Estimates for ideal, clean interfaces

Task: estimate the estimated r²SCAN+rVV10 result for Pm-3m Sr3SnO (110)/Im-3m Li (110).
Answer: interfacial work of separation 0.88 J m-2